Approximate values from a learned model for materials that may not exist (not first-principles results).

Within ML-r2SCAN meta-GGA, Mg3Cd2Ga4Pd [Pm] is found to have a bulk modulus B_0 of 65 GPa.

Sr2FeMo3O12 [C2/c] was studied in ML-r2SCAN+U, where its bulk modulus B_0 equals 60 GPa.

Nb7In [Im-3m] was studied in ML-r2SCAN+rVV10, where its bulk modulus B_0 equals 175 GPa.

Cu3Sn2Si3P6 [I-43m] was studied in ML-r2SCAN+rVV10, where its bulk modulus B_0 equals 88 GPa.

LaYPd4Sn2 [R-3m] was studied in ML-GGA-PBEsol, where its bulk modulus B_0 equals 98 GPa.

In6Ga4C5N3O2 [Cmm2] was studied in ML-r2SCAN meta-GGA, where its bulk modulus B_0 equals 122 GPa.

Y4Bi2Sb [I-42d] was studied in ML-r2SCAN meta-GGA, where its bulk modulus B_0 equals 62 GPa.

Be8Ga8Si7GeP24 [Pca21] was studied in ML-r2SCAN+rVV10, where its bulk modulus B_0 equals 95 GPa.